Surrogate-model predictions

When a complex of zirconium substituting for hafnium and a cobalt atom at an interstitial site in monoclinic HfO2 in P21/c is calculated with surrogate HSE06 (remark: shallow levels aren't counted), the transition level below conduction band (+1/0) is 1.64 eV.